In$_4$GeSb$_2$Te (I-42m, no. 121), at a temperature of 300 K | ML-r2SCAN+rVV10 | frequency below which phonons contribute 50% of κ$_L$: 27.4 1/cm
SrTiTeO$_6$ (P312, no. 149), at a temperature of 300 K | ML-r2SCAN | frequency below which phonons contribute 50% of κ$_L$: 66.4 1/cm
ZrGeSeS3 (Cmc21), at 300 K | ML-r2SCAN+rVV10 | frequency below which phonons contribute 50% of κ$_L$: 54.4 1/cm
BaSrZrO$_4$ (R-3, no. 148), at a temperature of 300 K | ML-r2SCAN | frequency below which phonons contribute 50% of κ$_L$: 56.3 1/cm
nickel molybdate (P2/c, no. 13), at a temperature of 300 K | ML-r2SCAN | frequency below which phonons contribute 50% of κ$_L$: 82.1 1/cm
iron indium selenide (P-42m, no. 111), at a temperature of 300 K | ML-r2SCAN | frequency below which phonons contribute 50% of κ$_L$: 34.4 1/cm
Zn2NiO3 (Immm), at 300 K | ML-r2SCAN+U | frequency below which phonons contribute 50% of κ$_L$: 61.4 1/cm
SrNiV2O7 (P-1), at 300 K | ML-r2SCAN+U | frequency below which phonons contribute 50% of κ$_L$: 54.6 1/cm